# Surrogate-model predictions for possibly hypothetical materials (not calculations)

La2YInO6 in No. 14, yttrium-site copper (Cu_Y) by an ML model of the study of a defect (r2SCAN, against HSE06's band edges) (remark: further charges may be stable) -> ΔHf of the defect at EF = E_VBM + Eg/2 in its most favorable growth limit 0.18 eV